{"formula": "CaP2O4·H2O", "sg": "P21/c, no. 14", "xc": "ML-HSE", "estimated VBM–CBM gap [eV]": 7.5}
{"formula": "CaVSb2O8", "sg": "C2/m", "xc": "ML-PBE0", "estimated VBM–CBM gap [eV]": 3.7}
{"formula": "La6PtBi2", "sg": "P-62m, no. 189", "xc": "ML-HSE", "estimated VBM–CBM gap [eV]": 0.0}
{"formula": "C14H20FNOS", "sg": "P21, no. 4", "xc": "ML-HSE", "estimated VBM–CBM gap [eV]": 5.0}
{"formula": "RbU2Cl6", "sg": "P-31m, no. 162", "xc": "ML-HSE", "estimated VBM–CBM gap [eV]": 0.1}
{"formula": "La3Lu2P5O20", "sg": "Pm, no. 6", "xc": "ML-GW (G0W0@r2SCAN)", "estimated VBM–CBM gap [eV]": 8.4}
{"formula": "TaNb3Bi12O28", "sg": "P2/c, no. 13", "xc": "ML-DD-r2SCANH with spin-orbit coupling", "estimated VBM–CBM gap [eV]": 3.3}
{"formula": "Fe(FH3)2C2O4", "sg": "C2/c, no. 15", "xc": "ML-HSE", "estimated VBM–CBM gap [eV]": 3.8}
{"formula": "Sr5Sb2O2", "sg": "C2/m, no. 12", "xc": "ML-evGW0", "estimated VBM–CBM gap [eV]": 2.3}
{"formula": "K6BaI8", "sg": "P42/mcm, no. 132", "xc": "ML-HSE", "estimated VBM–CBM gap [eV]": 4.9}
{"formula": "BiMn2PaO8", "sg": "I-4m2, no. 119", "xc": "ML-HSE", "estimated VBM–CBM gap [eV]": 1.8}
{"formula": "RbPuCu2SbO7", "sg": "P21, no. 4", "xc": "ML-HSE", "estimated VBM–CBM gap [eV]": 2.7}
{"formula": "CrNb4C2Se4", "sg": "P2/m, no. 10", "xc": "ML-HSE", "estimated VBM–CBM gap [eV]": 0.0}
{"formula": "SrNdF5", "sg": "C2/c, no. 15", "xc": "ML-HSE", "remark": "4f levels left out", "estimated VBM–CBM gap [eV]": 9.5}
{"formula": "SrCdSbH", "sg": "P3m1", "xc": "ML-HSE", "estimated VBM–CBM gap [eV]": 1.6}
{"formula": "HgNi8Co3(PO4)8", "sg": "P1, no. 1", "xc": "ML-HSE", "estimated VBM–CBM gap [eV]": 3.8}
{"formula": "NaFeSnP2", "sg": "R3m, no. 160", "xc": "ML-HSE", "estimated VBM–CBM gap [eV]": 0.3}
{"formula": "Ga2SbTe3", "sg": "Immm, no. 71", "xc": "ML-HSE", "estimated VBM–CBM gap [eV]": 0.0}
{"formula": "Sr6CaHf(BO3)6", "sg": "R-3", "xc": "ML-HSE", "estimated VBM–CBM gap [eV]": 6.5}
{"formula": "Al3In4Ga2As9", "sg": "R3m, no. 160", "xc": "ML-HSE", "estimated VBM–CBM gap [eV]": 0.9}
{"formula": "ErB4Rh3S6O6", "sg": "P63/mmc", "xc": "ML-HSE", "remark": "4f levels left out", "estimated VBM–CBM gap [eV]": 2.3}
{"formula": "Y2TlBi3F18", "sg": "P-6, no. 174", "xc": "ML-HSE", "estimated VBM–CBM gap [eV]": 4.3}
{"formula": "GaAl2BO6", "sg": "Pnma, no. 62", "xc": "ML-HSE", "estimated VBM–CBM gap [eV]": 6.6}
{"formula": "NaAlSi2O6", "sg": "C2/c, no. 15", "xc": "ML-DD-r2SCANH with spin-orbit coupling", "estimated VBM–CBM gap [eV]": 9.8}